- Ca4Bi4SeS9 (R-3m): ML-r²SCAN+rVV10 lattice vibrational free energy at 200 K 6.0 meV atom⁻¹
- Bi5O4 (I4/m): ML-r2SCAN meta-GGA lattice vibrational free energy at 298 K -31 meV atom⁻¹
- AgAsO3 (Pnma): ML-r²SCAN + spin-orbit coupling conduction-band spin-splitting constant α 0.0000 eV Å
- Li2CuNbTe4 (P-42m): ML-r²SCAN+rVV10 estimated direct gap E_g,dir with spin-orbit coupling included 1.56 eV